{"compound": "amorphous (SiO2)0.471(SrO)0.46(Ta2O5)0.07", "method": "ML-HSE06", "remark": "a learned potential made the glass", "estimated band gap E_g including band-tail states [eV]": 5.29}
{"compound": "amorphous Si9As28Se37S26", "method": "ML-HSE06", "remark": "a learned potential made the glass", "estimated electronic band gap ignoring tail states [eV]": 2.57}
{"compound": "amorphous Ta0.63Si0.29Ti0.08O1.231N0.723", "method": "ML-r2SCAN", "remark": "a learned potential made the glass", "estimated band gap E_g including band-tail states [eV]": 2.32}
{"compound": "amorphous Si43Al37Sr20 oxynitride with 8% N", "method": "ML-HSE06", "remark": "a learned potential made the glass", "estimated band gap E_g including band-tail states [eV]": 4.72}
{"compound": "amorphous Ge17As20Te63", "method": "ML-r²SCAN+D3", "remark": "a learned potential made the glass", "estimated electronic band gap ignoring tail states [eV]": 0.99}
{"compound": "amorphous (Al2O3)0.67(Sc2O3)0.33", "method": "ML-r2SCAN", "remark": "a learned potential made the glass", "estimated band gap E_g including band-tail states [eV]": 4.16}
{"compound": "amorphous As23Sb26Ge15Se28Te8", "method": "ML-HSE06", "remark": "a learned potential made the glass", "estimated electronic band gap ignoring tail states [eV]": 1.51}
{"compound": "amorphous (SiO2)0.558(La2O3)0.212(MgO)0.23", "method": "ML-r2SCAN", "remark": "a learned potential made the glass", "estimated band gap E_g including band-tail states [eV]": 4.48}
{"compound": "amorphous (TiO2)0.762(Y2O3)0.105(SiO2)0.133", "method": "ML-HSE06", "remark": "a learned potential made the glass", "estimated band gap E_g including band-tail states [eV]": 4.11}
{"compound": "amorphous Si25Sb8Se14S53", "method": "ML-HSE06", "remark": "a learned potential made the glass", "estimated electronic band gap ignoring tail states [eV]": 3.11}
{"compound": "amorphous Si71Te22Se7", "method": "ML-HSE06", "remark": "a learned potential made the glass", "estimated electronic band gap ignoring tail states [eV]": 1.79}
{"compound": "amorphous Si48Ta29Mg23 oxynitride with 12% N", "method": "ML-HSE06", "remark": "a learned potential made the glass", "estimated band gap E_g including band-tail states [eV]": 4.20}
{"compound": "amorphous Ge37As22S41", "method": "ML-r²SCAN+D3", "remark": "a learned potential made the glass", "estimated electronic band gap ignoring tail states [eV]": 1.56}
{"compound": "amorphous Al60La38Ti2 oxynitride with 15% N", "method": "ML-HSE06", "remark": "a learned potential made the glass", "estimated band gap E_g including band-tail states [eV]": 4.11}
{"compound": "amorphous (Sc2O3)0.79(Y2O3)0.15(Ta2O5)0.06", "method": "ML-HSE06", "remark": "a learned potential made the glass", "estimated band gap E_g including band-tail states [eV]": 4.97}
{"compound": "amorphous As40Sb13Se22S25", "method": "ML-r²SCAN+D3", "remark": "a learned potential made the glass", "estimated electronic band gap ignoring tail states [eV]": 1.67}
{"compound": "amorphous Ga21Si7Te53Se19", "method": "ML-r²SCAN+D3", "remark": "a learned potential made the glass", "estimated electronic band gap ignoring tail states [eV]": 1.15}
{"compound": "amorphous (SiO2)0.758(Ta2O5)0.205(La2O3)0.037", "method": "ML-HSE06", "remark": "a learned potential made the glass", "estimated band gap E_g including band-tail states [eV]": 5.21}
{"compound": "amorphous As88Zr12 oxide", "method": "ML-HSE06", "remark": "a learned potential made the glass", "estimated band gap E_g including band-tail states [eV]": 4.53}
{"compound": "amorphous (SiO2)0.675(La2O3)0.25(TiO2)0.075", "method": "ML-r2SCAN", "remark": "a learned potential made the glass", "estimated band gap E_g including band-tail states [eV]": 3.83}
{"compound": "amorphous Si8As25Te11Se56", "method": "ML-r²SCAN+D3", "remark": "a learned potential made the glass", "estimated electronic band gap ignoring tail states [eV]": 1.64}
{"compound": "amorphous Ge14Te7S79", "method": "ML-r²SCAN+D3", "remark": "a learned potential made the glass", "estimated electronic band gap ignoring tail states [eV]": 2.10}
{"compound": "amorphous Si7As41Sb4S48", "method": "ML-r²SCAN+D3", "remark": "a learned potential made the glass", "estimated electronic band gap ignoring tail states [eV]": 1.93}
{"compound": "amorphous Si85La15 oxide", "method": "ML-HSE06", "remark": "a learned potential made the glass", "estimated band gap E_g including band-tail states [eV]": 5.90}